Surrogate-model predictions for known or invented materials (not first-principles results):

ML-r2SCAN gives tetragonal Ru$_{3}$Ni$_{4}$ [I4/mmm] a phonon free energy at 200 K of 18.7 meV atom⁻¹.

ML-r2SCAN gives triclinic LiV$_{2}$AgO$_{6}$ [P1] a phonon free energy at 200 K of 55.7 meV atom⁻¹.

ML-r2SCAN predicts that triclinic Ca$_{3}$TiO$_{5}$ [P$\bar{1}$] has a phonon free energy at 200 K of 52.6 meV atom⁻¹.

ML-r2SCAN predicts that tetragonal Y$_{2}$ScAlO$_{6}$ [P4$_{2}$] has a phonon free energy at 200 K of 61.5 meV atom⁻¹.

ML-r2SCAN gives orthorhombic Ca$_{2}$GaF$_{6}$ [Pnnm] a phonon free energy at 200 K of 29.5 meV atom⁻¹.

ML-r2SCAN gives orthorhombic Ba$_{3}$Zr$_{2}$GeO$_{9}$ [Amm2] a phonon free energy at 200 K of 43.2 meV atom⁻¹.

ML-r2SCAN gives tetragonal ordered Sn$_{0.25}$Ge$_{0.5}$Si$_{0.25}$ [I$\bar{4}$2d] a phonon free energy at 200 K of 16.5 meV atom⁻¹.

ML-r2SCAN predicts that trigonal RaAs$_{2}$O$_{6}$ [P$\bar{3}$1m] has a phonon free energy at 200 K of 65.4 meV atom⁻¹.

ML-r2SCAN predicts that tetragonal ScZrTaO$_{6}$ [P4$_{2}$nm] has a phonon free energy at 200 K of 58.0 meV atom⁻¹.

ML-r2SCAN+U gives Np₃UZn₆Ag₂F₂₄ [R3] a phonon free energy at 200 K of 21.0 meV atom⁻¹.

ML-r2SCAN+rVV10 predicts that monoclinic ScCl$_{3}$ [C2/m] has a phonon free energy at 200 K of 12.6 meV atom⁻¹.

ML-r2SCAN gives rhombohedral HfNb(PO$_{4}$)$_{3}$ [R3c] a phonon free energy at 200 K of 82.8 meV atom⁻¹.

ML-r2SCAN gives tetragonal Ca$_{2}$Ga$_{2}$Cu$_{2}$Pd$_{12}$Pt [P4/mmm] a phonon free energy at 200 K of -2.3 meV atom⁻¹.

ML-r2SCAN predicts that tetragonal Pd$_{9}$Zn$_{2}$Pt [P4/mmm] has a phonon free energy at 200 K of -1.4 meV atom⁻¹.

ML-r2SCAN predicts that trigonal Er$_{2}$O$_{2}$S [P$\bar{3}$m1] has a phonon free energy at 200 K of 37.6 meV atom⁻¹.

ML-r2SCAN gives rhombohedral RbPF$_{6}$ [R$\bar{3}$] a phonon free energy at 200 K of 49.9 meV atom⁻¹.

ML-r2SCAN+rVV10 gives Mg2PCl [R-3m] a phonon free energy at 200 K of 24.2 meV atom⁻¹.

ML-r2SCAN+U gives orthorhombic CaCo$_{2}$(AsO$_{4}$)$_{2}$ [P222$_{1}$] a phonon free energy at 200 K of 59.0 meV atom⁻¹.

ML-r2SCAN predicts that tetragonal EuBi$_{2}$O$_{4}$Cl [P4/mmm] has a phonon free energy at 200 K of 27.8 meV atom⁻¹.

ML-r2SCAN predicts that SrMnO3 [P-1] has a phonon free energy at 200 K of 54.9 meV atom⁻¹.

ML-r2SCAN gives tetragonal TaBi [I4$_{1}$md] a phonon free energy at 200 K of -12.7 meV atom⁻¹.

ML-r2SCAN+rVV10 predicts that La6Ge2VS14 [P3] has a phonon free energy at 200 K of 16.1 meV atom⁻¹.

ML-r2SCAN gives K2TiO3 [P63/mmc] a phonon free energy at 200 K of 37.7 meV atom⁻¹.

ML-r2SCAN gives GaTaO2 [Cmcm] a phonon free energy at 200 K of 41.6 meV atom⁻¹.

ML-r2SCAN predicts that tetragonal Li$_{2}$WSiN$_{4}$ [I$\bar{4}$2m] has a phonon free energy at 200 K of 83.8 meV atom⁻¹.

ML-r2SCAN+U predicts that monoclinic TmMg$_{3}$Fe$_{4}$O$_{9}$ [C2/c] has a phonon free energy at 200 K of 52.6 meV atom⁻¹.

ML-r2SCAN+rVV10 predicts that orthorhombic BeSrS$_{2}$ [Cmcm] has a phonon free energy at 200 K of 32.0 meV atom⁻¹.

ML-r2SCAN+rVV10 gives SrPdS2 [Cmcm] a phonon free energy at 200 K of 9.3 meV atom⁻¹.

ML-r2SCAN gives orthorhombic Ga$_{2}$SnO$_{4}$F$_{2}$ [Pnma] a phonon free energy at 200 K of 57.3 meV atom⁻¹.

ML-r2SCAN predicts that C3PbO8 [I-42m] has a phonon free energy at 200 K of 98.8 meV atom⁻¹.

ML-r2SCAN+rVV10 predicts that rhombohedral ZnLaSbTe [R3m] has a phonon free energy at 200 K of -17.7 meV atom⁻¹.

ML-r2SCAN predicts that monoclinic BaErAgO$_{3}$ [P2$_{1}$/m] has a phonon free energy at 200 K of 22.5 meV atom⁻¹.